Estimates, from a fitted model

For each compound: ML-estimated melting point [K]; ML-estimated Debye characteristic temperature [K]; ML-estimated formation enthalpy per atom [eV/atom]; ML-estimated microhardness [GPa]
Ag0.08Na1.92O | 1121, 437, -1.39, 1.9
Mn<sub>4</sub>V<sub>2</sub>Co<sub>5</sub>O<sub>24</sub> | 1176, 443, -1.58, 7.3
CsPbS3N | 690, 139, -0.38, 1.0
Ta<sub>2</sub>PBr<sub>10</sub>Cl<sub>5</sub> | 443, 115, -0.96, 1.0
CoMo3 | 1964, 410, 0.00, 9
LuPd2 | 1872, 244, -0.87, 5.6
NdBaTe<sub>3</sub>Ag | 1429, 173, -1.43, 1.5
Tb26In9Rh8 | 1270, 196, -0.66, 3.5
Eu<sub>3</sub>SbCl<sub>11</sub> | 756, 187, -2.05, 1.1
Na<sub>3</sub>YTe<sub>3</sub> | 1199, 192, -1.28, 1.2
Zr<sub>6</sub>Fe<sub>4</sub>Si<sub>7</sub>C<sub>2</sub> | 2064, 494, -0.78, 11
Ba<sub>2</sub>Fe<sub>7</sub>AsO<sub>15</sub> | 1621, 406, -1.98, 5.9
Mg2BaAl2N4 | 1858, 566, -1.25, 12
PbI<sub>2</sub>Cl<sub>6</sub> | 427, 117, -0.58, 0.72
HTcO<sub>4</sub> | 491, 262, -1.28, 2.1
TlAgHfSe<sub>3</sub> | 1180, 159, -0.88, 1.2